All results below come from a machine-learned surrogate that estimates what the named method would give; none is a calculation or measurement. Some random noise has been added.

ML-estimated HSE06 puts the total cluster binding energy for the SAsV cluster in Si (remark: all defects neutral) at 4.5 eV.
For an interstitial vanadium atom next to the Se_Si substitutional defect in SiGe, ordered as zinc blende (the real alloy is random), the neutral complex binding energy expected from ML-estimated HSE06 is 0.61 eV.
The ML-estimated HSE06 result for the stepwise interstitial binding energy of an extra vanadium atom between lattice sites attached to a vacancy whose nearest neighbours include one As in silicon (remark: all defects neutral) is 3.41 eV.
With ML-estimated HSE06, the defect-pair binding energy for the first-neighbour pair formed by a single Nb interstitial and one Cr atom in place of a host Ge atom in Ge (Fd-3m) (remark: all defects neutral) is about 2.92 eV.
